In0.0625Al0.875Ga0.0625As/In0.4375Al0.4375Ga0.125P interface (substrate: Al0.75Ga0.25As(001))
functional: ML-HSE06+SOC
remark: this method failed a lab check
hole barrier from the first layer into the second: 0.3 eV

Co3CuBeSi3 (space group R3, No. 146)
functional: ML-r2SCAN meta-GGA
plasma frequency: 1.3 eV

NaAgPbF6 (space group P42/mnm, No. 136)
functional: ML-r2SCAN meta-GGA
mean electron mass: 0.7 m_e

Cd2(SO4)(OH)2 (space group C2/c), Cl on O's site, in the growth that favours it most
functional: ML-r2SCAN with HSE06 band edges
remark: further charges may be stable
formation energy with Fermi level in mid gap: 1.1 eV

Cd in the Al matrix (T = 800 K)
functional: ML-r2SCAN meta-GGA
free energy of segregation to grain boundaries: -0.4 eV

Cs2NaSbCl6 (space group P1, No. 1)
functional: ML-r2SCAN+rVV10
mean electron mass: 1.3 m_e

Ca2Pd4Ga5 (space group Fmmm, No. 69)
functional: ML-r2SCAN meta-GGA
energy of formation: -0.7 eV/atom

Cs3AuO (cesium auride oxide) (space group Pnma, No. 62), migration of the Cs vacancy, ion charge: 2, path: the easiest
functional: ML-r2SCAN on a learned potential's paths
migration barrier: 0.3 eV

SrHfRu2 (space group P4/mmm)
functional: ML-r2SCAN meta-GGA
plasma frequency: 5.5 eV

Au(111) in contact with Zr-ended 211 MAX-structured Zr2SnC(0001)
functional: ML-r2SCAN+rVV10
remark: this method failed a lab check
work of separation: 4.2 J/m²

Ge7TiO16 (space group P1), Sb on Ge's site, in the growth that favours it most
functional: ML-r2SCAN with HSE06 band edges
remark: further charges may be stable
formation energy with Fermi level in mid gap: 0.7 eV

Al4Si3O12 (space group I-42d, No. 122)
functional: ML-r2SCAN meta-GGA
remark: without LO-TO splitting
top optical phonon: 1071 cm-1